# Values estimated by a neural network

KTh9Nb2P3S10 (space group Imma); ML-r²SCAN+rVV10; predicted energy gap: 0.00 eV
CrVS4 (space group P212121); ML-r²SCAN+rVV10; predicted energy gap: 0.05 eV
CaHg₃Te₄ (space group P4̄3m); ML-r²SCAN+rVV10; predicted energy gap: 0.45 eV
RhCa₄S₈ (space group C2/m); ML-r2SCAN meta-GGA; predicted energy gap: 0.21 eV
RbKAgP (space group P21/m); ML-r²SCAN+rVV10; predicted energy gap: 1.38 eV
Sr₁₅Co₂Pb₉F₄ (space group Pm); ML-r2SCAN meta-GGA; predicted energy gap: 0.00 eV
RbBa₂PaS₅ (space group Immm); ML-r²SCAN+rVV10; predicted energy gap: 1.75 eV
Y₅Si₂Pb (space group I4/mcm); ML-r2SCAN meta-GGA; predicted energy gap: 0.00 eV